These calculated values have been blurred a little, so none is exact

When Ca on Hf's site next to Zr on Hf's site in monoclinic HfO2 is calculated with approximate HSE06, the binding energy (Fermi level at mid-gap) is 0.08 eV.
When the nearest-neighbour pair of Ca on the Zr sublattice and substitutional Ca on the Zr site in m-ZrO2 is calculated with approximate HSE06, the binding energy evaluated at mid-gap is -0.73 eV.
When Li on the Ga site beside Ca in place of one Ga atom in wurtzite GaN [P63mc] is calculated with approximate HSE06, the binding energy of the pair in charge state -3 is -0.95 eV.